Machine-learning estimates, not calculations

surrogate HSE run on B4 zinc(II) oxide, nearest-neighbor N_i–V_Zn pair finished: E_b (positive = bound) for p-type limit, E_F = E_v = 3.25 eV